Estimates for ideal, clean interfaces

P4/mbm Mo3B2(110) on Immm V3B4(001) / estimated r2SCAN+rVV10 / work per unit area to separate the interface into two free surfaces 6 J/m²
CoSi(100) [P213] grown on Sr3SiO(010) [Pnma] / estimated r2SCAN+rVV10 (remark: this method failed a lab check: work of separation) / work per unit area to separate the interface into two free surfaces 1.5 J/m²
Ga2O3(10-11) [R-3c] grown on TlI(010) [Cmcm] / estimated r2SCAN+rVV10 / work per unit area to separate the interface into two free surfaces 0.5 J/m²
YSi(111) [Cmcm] grown on NiF2(110) [P42/mnm] / estimated r2SCAN+rVV10 (remark: this method failed a lab check: work of separation) / work per unit area to separate the interface into two free surfaces 1 J/m²
P6/mmm BaAg5(0001) on Pm-3m SmRh(111) / estimated r2SCAN+rVV10 / work per unit area to separate the interface into two free surfaces 2.2 J/m²
C2/c Pd5B2(100) on P-6m2 WC(10-10) / estimated r2SCAN+rVV10 / work per unit area to separate the interface into two free surfaces 3.1 J/m²
F-43m TmNiSb(100) on P-4m2 InGaAs2(100) [zincblende (110)] / estimated r2SCAN+rVV10 / work per unit area to separate the interface into two free surfaces 1.5 J/m²
Ta4N5(001) [I4/m] grown on KCl(100) [Fm-3m] / estimated r2SCAN+rVV10 (remark: this method failed a lab check: work of separation) / work per unit area to separate the interface into two free surfaces 0.6 J/m²
MoN(10-10) [P63mc] grown on BaWO4(001) [I41/a] / estimated r2SCAN+rVV10 (remark: this method failed a lab check: work of separation) / work per unit area to separate the interface into two free surfaces 1.4 J/m²
Zr5Te4(100) [I4/m] grown on ZrSi(010) [Cmcm] / estimated r2SCAN+rVV10 / work per unit area to separate the interface into two free surfaces 1.1 J/m²
Pd(111) [Fm-3m] grown on Al(100) [Fm-3m] / estimated r2SCAN+rVV10 / work per unit area to separate the interface into two free surfaces 4.7 J/m²
CuPd(110) on BN(0001) (layered boron nitride structure) / estimated r2SCAN+rVV10 (remark: this method failed its lab check) / reversible work per unit area to separate the interface into two free surfaces 0.5 J/m²
Ag2MoO4(111) [Fd-3m] grown on Ca3SiO(110) [Pnma] / estimated r2SCAN+rVV10 / work per unit area to separate the interface into two free surfaces 1.7 J/m²
Fdd2 Au2O3(100) on R-3m YOF(0001) / estimated r2SCAN+rVV10 / work per unit area to separate the interface into two free surfaces 0.5 J/m²
ZrSiO4(110) [I41/amd] grown on BaSb2O6(11-20) [P-31m] / estimated r2SCAN+rVV10 / work per unit area to separate the interface into two free surfaces 1.3 J/m²
I4/mmm In(101) on P6/mmm LaGa2(0001) / estimated r2SCAN+rVV10 / work per unit area to separate the interface into two free surfaces 2 J/m²